Estimates, from a fitted model

# ML-estimated Debye θ [K]
CsPt2Se2: 114
HgGd6Se4S6: 234
Pt5PbCe: 220
TaCu2Ge: 268
Sn7Mo3: 267
Mg4Ir: 316
Ti3Al0.92Ga0.08: 488
HoGeCe0.25Au0.75: 253
Zr3Ru7: 322
hafnium monophosphide (HfP): 347
SnNi6Ge4: 347
GaLaSi2: 338
ScSiRh: 429
SnLa2O4: 293
Mg3Sr2P2O2: 433
LiLuAs2: 258
LaB3Pt: 428
Cr2NbSe4: 245
Co6C13Se12S2: 198
CdLaSb: 231
V2HfCe4Sb5As2: 227
Mo0.9Cr0.1: 452
CrGeS3: 293
AgInGeS4: 221
VPt5: 276
Rh0.99Ni0.01Cu5: 334
CdMg5Se6: 242
Sr8Ga18.7Si27.3: 365
Nb6Cu6C (space group Fd-3m): 370
As0.34BaFe2P1.66: 381
CrSeTe: 225
Pd2TlS2: 174